According to ML-DFT (r2SCAN), CuGaSeS (space group Cc) (remark: without LO-TO splitting) has a highest phonon wavenumber at q = 0 (without LO–TO splitting) of 337 1/cm.
According to an ML model of the study of a defect (r2SCAN+rVV10, against HSE06's band edges), interstitial H in Cs2PdI4 (space group P4/mmm) (remark: further charges may be stable) has an energy of formation of the defect with the Fermi energy at the gap centre, in the growth limit that favours it of 1.7 eV.
At the ML-DFT (r2SCAN) level, Ag alloyed with Br (T = 750 K) shows a Gibbs free energy of grain boundary segregation of -0.5 eV.
According to ML-DFT (r2SCAN), the β-TeO3(10-11) surface (from the bulk band edges) has an ionization potential (IP) of 8.7 eV.
At the ML-DFT (r2SCAN) level, La2PdP2 (space group P63/mmc) shows a Drude plasma frequency of 1.4 eV.
At the ML-r2SCAN+rVV10 level, Be2H15C18SN3O5 (space group P-1) shows a m_e* of 8 m0.
According to ML-DFT (r2SCAN), the (010) surface of Na2MoO4 (space group Pnma) (from the bulk band edges) has an ionization potential (IP) of 7.3 eV.
According to ML-r2SCAN with hybrid band edges, the a-Sc2Si2Te7/Si interface (remark: a learned potential made the glass; this method failed a lab check) has a CBO (insulator relative to the semiconductor) of 1.1 eV.